Estimated by a model fitted to DFT

Within ML-predicted HSE06, the C_Ti-F_O pair in rutile TiO2 is found to have a pair binding energy at total charge +3 of 0.47 eV.
Within ML-estimated HSE06, migration of interstitial Ge in Y2O3 (space group Ia-3) (bixbyite, charge +2) is found to have a hopping barrier for long-range diffusion of 1.56 eV.
The I_Ge-Si_Ge complex in diamond-cubic Ge was studied in ML-HSE06 (remark: shallow levels aren't counted), where its +2/+1 charge-state transition energy above the VBM equals 0.3 eV.
Within estimated HSE06, an interstitial Cr atom and the P_S substitutional defect on neighbouring sites in bulk 2H-MoS2 is found to have a binding energy when E_F lies at the valence band's top of 1.19 eV.
The nearest-neighbour configuration of an extra Mn atom between lattice sites and C on the Si sublattice in silicon was studied in ML-estimated HSE06, where its Fermi-level-dependent binding energy at the conduction band's bottom equals 0.19 eV.
Interstitial Li next to interstitial N in wurtzite AlN (space group P63mc) was studied in ML-predicted HSE06, where its charge-conserving binding energy for Li_i(+1) + N_i(0) → Li_i–N_i(+1) equals 0.54 eV.
Within estimated HSE06, an Y atom occupying a B site next to a H_i interstitial in cubic BAs (space group F-43m) (remark: shallow levels aren't counted) is found to have a E(+1/-1) − E_VBM of 0.98 eV.
Within estimated HSE06, a Zn vacancy beside Be substituting for Zn in InGaZnO4 (space group P2/m) (an ordered alloy) (remark: shallow levels aren't counted) is found to have a transition level for -1/-2 relative to the VBM of 1.33 eV.